Estimated by a model fitted to DFT

compound  theory  remark  work of separation [J/m²]
Cu₃Au (110) (Pm3̄m) on aluminum (110) (Fm3̄m)  ML-r2SCAN+rVV10  -  2.7
Ta₂GaC (0001) (P6₃/mmc) on zirconium monogermanide (110) (Pnma)  ML-r2SCAN+rVV10  -  3.56
P63/m Ti3Se4(11-20) on Pnma BiCuS2(001)  ML-r2SCAN+rVV10  this method failed a lab check: work of separation  0.31
Ni₃Ge (100) (Pm3̄m) on zinc metavanadate (101̄) (C2/m)  ML-r2SCAN+rVV10  this method failed a lab check: work of separation  1.94
copper disulfide (100) (Pa3̄) on NbGa₃ (001) (I4/mmm)  ML-r2SCAN+rVV10  -  2.22
yttrium fluoride (010) (Pnma) on copper gallium diselenide (110) (I4̄2d)  ML-r2SCAN+rVV10  -  0.34
film of iridium (111) on Nb-terminated niobium diboride (0001)  ML-r2SCAN+rVV10  this method has passed no lab check, and failed one on pairs that react  6.34
pentatitanium trisilicide (0001) (P6₃/mcm) on TiRe (111) (Pm3̄m)  ML-r2SCAN+rVV10  -  5.81